Estimated by a model fitted to DFT

When Pm-3m MgAg(111) on top of P-3m1 ZrS2(0001) is calculated with estimated r2SCAN+rVV10 (remark: this method failed a lab check: work of separation), the work of separation is 1.11 J/m².

When Fm-3m Al(111) on top of Fm-3m SrSe(100) is calculated with estimated r2SCAN+rVV10 (remark: this method failed a lab check: work of separation), the work of separation is 0.56 J/m².

When R-3m RbDyS2(0001) on top of I4/m Ga2Te5(100) is calculated with estimated r2SCAN+rVV10, the work of separation is 0.33 J/m².

When Im-3m W(110) on top of P63/mmc AuSn(10-11) is calculated with estimated r2SCAN+rVV10, the work of separation is 3.03 J/m².

When R-3 Mo3Te4(10-11) on top of Im-3m Ra(110) is calculated with estimated r2SCAN+rVV10, the work of separation is 1.39 J/m².

When R-3m KNdS2(0001) on top of Fm-3m Xe(111) is calculated with estimated r2SCAN+rVV10, the work of separation is 0.13 J/m².

When Pm-3m PrMg(110) on top of Fd-3m Si(100) is calculated with estimated r2SCAN+rVV10 (remark: this method failed a lab check: work of separation), the work of separation is 2.68 J/m².

When Fd-3m Fe3O4(100) on P63/mmc YCuO2(11-20) is calculated with estimated r2SCAN+rVV10 (remark: this method failed a lab check: work of separation), the work of separation is 1.78 J/m².

We ran estimated r2SCAN+rVV10 on Fm-3m YSe(100) on top of Fm-3m KBr(100) (remark: this method failed a lab check: work of separation) and found that its work of separation is 0.27 J/m².

When Pnma YAlO3(001) on top of Ia-3 Dy2O3(110) is calculated with estimated r2SCAN+rVV10, the work of separation is 2 J/m².

We ran estimated r2SCAN+rVV10 on Pnma MoGe2(001) on top of F-43m SiC(111)B (remark: this method failed a lab check: work of separation) and found that its work of separation is 3.23 J/m².

We ran estimated r2SCAN+rVV10 on the Pd(001)/N-terminated TaN(10−12) (tungsten carbide type) interface (remark: this method has passed no lab check, and failed one on pairs that react) and found that its work of separation is 2.45 J/m².

We ran estimated r2SCAN+rVV10 on Cmmm Ta5B6(111) on Pm-3m ScAl3(100) and found that its work of separation is 3.16 J/m².

When Pnma Ir2Si(100) on P6/mmm SrPd5(0001) is calculated with estimated r2SCAN+rVV10, the work of separation is 3.74 J/m².

When P-6m2 ZrTe(11-20) on Pmmn Cu3Ge(001) is calculated with estimated r2SCAN+rVV10, the work of separation is 1.51 J/m².

We ran estimated r2SCAN+rVV10 on P63/mmc NiSb(0001) on top of Im-3m K(111) and found that its work of separation is 1.01 J/m².

We ran estimated r2SCAN+rVV10 on P63/m Nb3Te4(10-10) on Pna21 BeSiN2(100) (remark: this method failed a lab check: work of separation) and found that its work of separation is 1.33 J/m².

When Fm-3m PtIn2(111) on top of P63/mmc Na3As(0001) is calculated with estimated r2SCAN+rVV10 (remark: this method failed a lab check: work of separation), the work of separation is 0.83 J/m².

When Pnma Ir2Si(100) on top of R-3m RbLuS2(0001) is calculated with estimated r2SCAN+rVV10 (remark: this method failed a lab check: work of separation), the work of separation is 0.44 J/m².

We ran estimated r2SCAN+rVV10 on P-3m1 Sc2C(01-11) on top of P4/mmm TiAl(110) and found that its work of separation is 2.32 J/m².

When Pmmn RuB2(110) on top of Pbcn V2C(010) is calculated with estimated r2SCAN+rVV10, the work of separation is 4.59 J/m².

When Pm-3n Nb3Sn(100) on top of P-4m2 CdZnTe2(100) [zincblende (110)] is calculated with estimated r2SCAN+rVV10 (remark: this method failed a lab check: work of separation), the work of separation is 1.68 J/m².

We ran estimated r2SCAN+rVV10 on Pnma LaScO3(001) on top of P63/mmc WSe2(0001) and found that its work of separation is 0.43 J/m².

When P63/mmc La(0001) on top of Pm-3m HoMg(100) is calculated with estimated r2SCAN+rVV10, the work of separation is 1.84 J/m².

We ran estimated r2SCAN+rVV10 on Cmcm CrB(111) on top of Fm-3m TbAs(100) and found that its work of separation is 2.02 J/m².

We ran estimated r2SCAN+rVV10 on Tl(0001) on BaO(110) (rock salt structure) (remark: this method failed a lab check: a work of adhesion's change between two substrates) and found that its work of separation is 0.82 J/m².

When P63/mmc CuS(0001) on top of Fm-3m Ir(110) is calculated with estimated r2SCAN+rVV10, the work of separation is 2.88 J/m².

When Pa-3 PdAs2(110) on top of P63/m Nb3S4(10-10) is calculated with estimated r2SCAN+rVV10, the work of separation is 1.43 J/m².

When Fm-3m NbN(100) on top of Cmce P(010) is calculated with estimated r2SCAN+rVV10 (remark: this method failed a lab check: work of separation), the work of separation is 1.06 J/m².

We ran estimated r2SCAN+rVV10 on Pm-3m ScPd3(100) on top of Fm-3m CdF2(111) (remark: this method failed a lab check: work of separation) and found that its work of separation is 1.55 J/m².

When I4/mmm MoSi2(001) on top of Pnma TiB(001) is calculated with estimated r2SCAN+rVV10, the work of separation is 4.69 J/m².

We ran estimated r2SCAN+rVV10 on P-3m1 HfTe2(0001) on top of Fm-3m Pd(100) and found that its work of separation is 1.53 J/m².